Predictions of a model fitted to DFT.

Calculations on RhBi6Br3 in P1 (at 300 K) with ML-r²SCAN+rVV10 yield an isotopically pure lattice thermal conductivity of 0.67 W/m·K.